Properties predicted by machine learning (not simulated directly)

Compound  Symmetry  Theory  Estimated band gap [eV]
PtAu$_2$CrO$_6$  Cmmm, orthorhombic  ML-HSE  0.0
Sb6Se7  P21/m  ML-HSE06 with spin-orbit coupling  0.1
K2MnC4O4  Fddd  ML-GW (G₀W₀@r2SCAN)  5.0
Rb2NaCrBr6  P-3m1  ML-HSE  3.1